Surrogate-model predictions

- zinc-blende GaAs, C_As-Ga_i pair: estimated HSE06 energy gain upon C_As(-1) + Ga_i(+3) → C_As–Ga_i(+2) 1.21 eV
- zinc-blende ZnS [F-43m], La_Zn-H_i pair: ML-HSE06 binding energy for all-neutral constituents 2.56 eV
- wurtzite AlN, Te on N's site next to a vacancy of Al: ML-predicted HSE06 (remark: shallow levels aren't counted) +3/+2 thermodynamic level (from VBM) 0.96 eV
- MgO [Fm-3m], Y on Mg moving with a neighbouring V_Mg carrying total charge -1, rock-salt: surrogate HSE06 migration energy 2.79 eV
- m-HfO2, first-neighbour pair formed by a vacant O site and one I atom in place of a host O atom: ML-estimated HSE06 association energy for I_O(-1) + v_O(0) → I_O–v_O(-1) 1.49 eV
- diamond cubic Si [Fd-3m], Ag_Si-O_Si complex: ML-predicted HSE06 (remark: shallow levels aren't counted) energy of the 0/-1 transition below the conduction band bottom 0.31 eV
- wurtzite GaN, Sn_Ga substitutional defect in the first coordination shell of Li occupying one Ga site: surrogate HSE06 binding energy with the Fermi level at mid-gap 1.01 eV
- zinc-blende AlAs, Zn in interstitial configuration [0]: ML-estimated HSE06 long-range migration barrier 0.83 eV
- BN, interstitially diffusing Ca, q = +2, zinc-blende: ML-r2SCAN kinetic barrier to long-range diffusion 2.04 eV
- wurtzite ZnO [P63mc], Zr_Zn-Zr_Zn complex: ML-predicted HSE06 (remark: shallow levels aren't counted) transition level below conduction band (+3/+2) 0.34 eV
- rutile TiO2, Sn on Ti's site next to interstitial O: ML-estimated HSE06 (remark: shallow levels aren't counted) transition level above valence band (+1/0) 0.71 eV
- zinc-blende CdTe, Ca in place of one Cd atom paired with an In_Cd substitution: surrogate HSE06 pair binding energy (Ca_Cd(0) + In_Cd(+1) → Ca_Cd–In_Cd(+1)) 0.04 eV
- alpha-Al2O3, complex of zirconium in place of one aluminum atom and an extra, interstitial copper atom: ML-HSE06 binding energy (positive if they attract) (Zr_Al(-1) + Cu_i(+1) → Zr_Al–Cu_i(0)) 1.8 eV
- orthorhombic Si2N2O, vacancy on the Si sublattice directly beside Cu occupying one Si site: ML-estimated HSE06 binding energy of the complex formed via Cu_Si(-2) + v_Si(-2) → Cu_Si–v_Si(-4) -0.86 eV
- 4H-SiC [P63mc], H interstitial as a nearest neighbour of the Ti-on-C substitution: ML-HSE06 (remark: shallow levels aren't counted) location of ε(+1/-1) above the valence band edge 2 eV
- Hf0.5Zr0.5O2 in hafnia's polar orthorhombic form, with Hf and Zr in alternate (001) planes, interstitial Co next to interstitial N: surrogate HSE06 (remark: shallow levels aren't counted) ε(+4/+3) referenced to the valence band edge 1.56 eV
- litharge-type SnO, Cl_O-Ga_Sn pair: estimated HSE06 binding energy (positive if they attract) (between neutral defects) 0.96 eV
- monoclinic ZrO2 [P21/c], 1NN complex of one W atom in place of a host Zr atom with the Cr interstitial: estimated HSE06 defect-pair binding energy for W_Zr(-1) + Cr_i(-1) → W_Zr–Cr_i(-2) 0.87 eV
- In2O3 [Ia-3], -4 state of Cu on In moving with a neighbouring V_In, bixbyite: estimated r2SCAN long-range migration barrier 1.89 eV
- TaC, Ag(C) diffusing via V(C), rock-salt: ML-r2SCAN energy barrier for diffusion (excluding formation) 5.87 eV
- zinc-blende GaP, interstitial Pt atom with charge +2: ML-predicted r2SCAN long-range migration barrier 0.89 eV
- crystalline InGaZnO4, with Ga and Zn ordered in rows, complex of F in place of one O atom and Nb at a Ga site: surrogate HSE06 binding energy (positive if they attract) (F_O(+1) + Nb_Ga(+2) → F_O–Nb_Ga(+3)) -0.73 eV
- rhombohedral LaAlO3, B on the La sublattice immediately neighbouring Sr at a site normally held by La: ML-HSE06 binding energy associated with B_La(+2) + Sr_La(-1) → B_La–Sr_La(+1) 0.68 eV
- β-Si3N4, 1NN complex of a vacancy left by a missing N atom with an extra O atom between lattice sites: ML-predicted HSE06 binding energy (positive if they attract) (v_N(+1) + O_i(-2) → v_N–O_i(-1)) 4.12 eV
- wurtzite BeO, nearest-neighbor pair of substitutional Si on the O sublattice and S in place of one O atom: surrogate HSE06 binding energy of the complex formed via S_O(0) + Si_O(+2) → S_O–Si_O(+2) 1.5 eV
- fluorite CeO2, Ga on Ce's site next to Sn on Ce's site: ML-estimated HSE06 (remark: shallow levels aren't counted) transition level above valence band (0/-1) 0.87 eV
- zinc-blende SiGe [F-43m], Co at an interstitial site with the Mn_i defect as its nearest neighbour, an ordered alloy: surrogate HSE06 binding energy for all-neutral constituents 0.64 eV
- cubic Sc2O3, Se at a site normally held by O directly beside the N_O substitutional defect: estimated HSE06 (remark: shallow levels aren't counted) thermodynamic +5/+4 level above the valence band 0.75 eV
- diamond-cubic Ge [Fd-3m], Cr at an interstitial site in the first coordination shell of one Al atom in place of a host Ge atom: ML-estimated HSE06 neutral binding energy 1.3 eV
- argutite (GeO2), Br on O's site next to Cl on O's site: ML-HSE06 binding energy for all-neutral constituents -0.1 eV